Surrogate-model predictions for known or invented materials:

We ran ML-r²SCAN on Co<sub>2</sub>MgSc<sub>3</sub> in P6/mmm, #191 and found that its bulk modulus K is 72 GPa. We ran ML-r²SCAN on C<sub>2</sub>Ge<sub>2</sub>Sn<sub>3</sub> in P6<sub>2</sub>22, #180 and found that its predicted E<sub>gap</sub> is 0.00 eV.